compound, method, remark, formation energy per atom [eV per atom]
"melt-quenched amorphous silicon calcium oxynitride (Ca/(Si+Ca) = 0.46, N/(N+O) = 0.58)", ML-r²SCAN+rVV10, a learned potential made the glass, -2.1
melt-quenched amorphous In0.45Se0.33S0.22, ML-r²SCAN+rVV10, a learned potential made the glass, -0.6
amorphous Hf40Ta43N17 at 2.122 g/cm³, ML-r²SCAN+rVV10, a learned potential made the glass, -0.4
amorphous Zn55S24Mg21 oxide, ML-r²SCAN+rVV10, a learned potential made the glass, -2.1
amorphous C56H32Hf12 at 1.824 g/cm³, ML-r²SCAN+rVV10, a learned potential made the glass, 0.0
amorphous Mg40La39Al21 oxide, ML-r²SCAN+rVV10, a learned potential made the glass, -3.3
melt-quenched amorphous Ge0.36P0.16Te0.48, ML-r²SCAN+rVV10, a learned potential made the glass, 0.1
melt-quenched amorphous Ge0.34As0.28Se0.38, ML-r²SCAN+rVV10, a learned potential made the glass, -0.1
"melt-quenched amorphous titanium zirconium oxynitride (Zr/(Ti+Zr) = 0.22, N/(N+O) = 0.5)", ML-r²SCAN+rVV10, a learned potential made the glass, -2.4
melt-quenched amorphous La0.56Al0.32Y0.12O1.5, ML-r²SCAN+rVV10, a learned potential made the glass, -3.6
melt-quenched amorphous Al0.5La0.28Zr0.22O1.61, ML-r²SCAN+rVV10, a learned potential made the glass, -3.5
melt-quenched amorphous La0.66H0.34 (ρ = 1.650 g/cm³), ML-r²SCAN+rVV10, a learned potential made the glass, -0.4